Rough figures, taken from calculations and perturbed at random

diamond cubic Si (space group Fd-3m), P substituting for Si paired with the Si vacancy | approximate HSE06 | transition level for +1/0 relative to the VBM: 0.13 eV
wurtzite AlN, single Zr atom replacing Al paired with Zr at a site normally held by Al at nearest-neighbour distance | approximate HSE06 | location of ε(0/-1) above the valence band edge: 5.23 eV
alpha-Al2O3 (space group R-3c), Cl_O substitution paired with substitutional Zn on the Al sublattice | approximate HSE06 (remark: at or just beyond a band edge in HSE06) | transition level above valence band (0/-2): 8.07 eV
monoclinic HfO2, nearest-neighbor pair of Ta on the Hf site and a Ba_Hf substitution | approximate HSE06 (remark: the host may rearrange around Ba_Hf–Ta_Hf(+1)) | ε(+1/-1) above the valence band maximum: 1.34 eV
wurtzite GaN, nearest-neighbor pair of tin on the gallium site and lithium in place of one gallium atom | approximate HSE06 | location of ε(+1/0) above the valence band edge: 0.45 eV